## Sn6TeSe2S3 (P312, trigonal)
ML-r2SCAN+rVV10 results
shear modulus: 24 GPa

## Ni2(SO4)3 (R-3)
ML-r2SCAN+U results
shear modulus: 36 GPa